Surrogate-model predictions

wurtzite AlN, complex of a C_N substitution and rhenium at an aluminum site / surrogate HSE06 (remark: shallow levels aren't counted) / depth of the +2/+1 level below the CBM 4.44 eV
monoclinic ZrO2, Mg at a site normally held by Zr immediately neighbouring substitutional Be on the Zr site / ML-estimated HSE06 (remark: shallow levels aren't counted) / transition level below conduction band (-1/-2) 3.59 eV
4H-SiC, 1NN complex of Te at a site normally held by Si with substitutional Ti on the Si site / ML-predicted HSE06 (remark: shallow levels aren't counted) / 0/-1 level below the conduction band minimum 0.23 eV
silicon, 1NN complex of an extra Mn atom between lattice sites with C occupying one Si site / estimated HSE06 (remark: shallow levels aren't counted) / +2/+1 thermodynamic level below the CBM 0.89 eV